Provenance: each value below was estimated by a machine-learned model emulating the named method, and none was calculated or measured. Some random noise has been added.

Checked the surrogate r²SCAN bulk-to-interface segregation energy for HfOs on Si(110) with the Sc_i defect at the interface (remark: an idealized interface) and got -2.03 eV.
Evaluating the solute segregation energy (energy with the dopant at its preferred interface site less that with it in the semiconductor) for vanadium at an interstitial site at the interface of a-Y0.8Ta0.2O1.7 on SiGe3(001) (remark: an idealized interface; a learned potential made the glass) with surrogate r²SCAN gives about -2.2 eV.
What does surrogate r²SCAN give for the solute segregation energy (energy with the dopant at its preferred interface site less that with it in the semiconductor) of the LaGa2 (relaxed from COD 8101139)/Si(110) heterointerface hosting B at an interstitial site (remark: an idealized interface)? about -3.1 eV.
Within the surrogate r²SCAN approximation, the minimum segregation energy (interface minus semiconductor interior, at the most favourable site) for the Sb-on-Si substitution where Rh2Sb meets Si(001) (remark: an idealized interface) takes the value -1.1 eV.
The segregation energy (energy change on moving the dopant from inside the semiconductor to its most stable interface site) for C substituting for Ge where YIr2 meets Ge(110) (remark: an idealized interface), according to surrogate r²SCAN, is -0.41 eV.
The interface segregation energy (lowest-energy interface site minus semiconductor bulk site) obtained with surrogate r²SCAN for the vanadium interstitial located at the SiGe(001)/Y boundary (remark: an idealized interface) is -2.0 eV.
The dopant segregation energy (best interface site relative to the semiconductor interior, negative if the interface is preferred) obtained with surrogate r²SCAN for the Ag_i defect sitting between the PtAl2 film and the Ge(001) surface (remark: an idealized interface) is about -1.8 eV.
The entry for a single Cu interstitial at the interface between Ir and SiGe(110) (remark: an idealized interface) records the surrogate r²SCAN segregation energy as -2.31 eV.
For Hf5Ge3 on Si(001) with substitutional Sb on the Si site at the interface (remark: an idealized interface), surrogate r²SCAN gives the energy of segregation (dopant at the optimal interface site minus dopant in the semiconductor) as about -0.6 eV.
Density functional theory with surrogate r²SCAN puts the bulk-to-interface transfer energy (dopant energy at the best interface site minus that in the semiconductor) for Sb on a host lattice site at the boundary between Si(110) and a film of Zr5Ge3 (Mn5Si3 type) (remark: an idealized interface) at -1.2 eV.
[surrogate r²SCAN] The segregation energy (final minus initial energy as the dopant leaves the semiconductor interior for the best interface site) for one C atom in an interstitial position at the junction of ZrGe and Si(111) (remark: an idealized interface) is about -2.5 eV.
The value we adopt for the surrogate r²SCAN dopant segregation energy of Zn substituting for Si at the Si(001) face beneath a layer of La (remark: an idealized interface) is -2.1 eV.
If you need the segregation energy (best interface site versus semiconductor bulk, negative values favour pile-up) for an interface between Y (hcp) and Si(110) containing interstitial Au (remark: an idealized interface), surrogate r²SCAN gives about -3.71 eV.
The table lists the surrogate r²SCAN segregation energy per atom (most stable interface position minus a position inside the semiconductor) for B at a site normally held by Ge at the buried interface of La-covered Ge(111) (remark: an idealized interface) as about -0.7 eV.
Question: For the Zn interstitial at the boundary between Si(001) and a film of Ni3Ge (remark: an idealized interface), what is the interface segregation energy in surrogate r²SCAN? Answer: -1.6 eV.
With the surrogate r²SCAN functional, the best-site segregation energy for interstitial Ta where TaB2 meets Si(111) (remark: an idealized interface) works out to about -2.7 eV.
